Crystal; Space group; Case; Method; Ionization potential [eV]
Al2WO6 (aluminum tungsten oxide); Pnma; (101) slab; ML-r2SCAN; 7.8
NiAs2O6 (0001); P-31m; -; ML-r2SCAN+rVV10; 6.7